Surrogate-model predictions

diamond cubic Si in Fd-3m, Cu interstitial next to a substitutional Sc impurity by ML-estimated HSE06 (remark: shallow levels aren't counted) → (+1/0) CTL above the VBM 0.08 eV
wurtzite AlN in P63mc, La-for-Al substitution next to a B-for-Al substitution by surrogate HSE06 (remark: shallow levels aren't counted) → (+2/+1) CTL above the VBM 0.03 eV
cubic Y2O3, O vacancy defect next to a Na-for-Y substitution by surrogate HSE06 (remark: shallow levels aren't counted) → (+1/0) CTL above the VBM 0.53 eV
2H-MoS2, Lu-for-Mo substitution next to a C-for-S substitution by ML-predicted HSE06 (remark: shallow levels aren't counted) → (-1/-2) CTL above the VBM 1.28 eV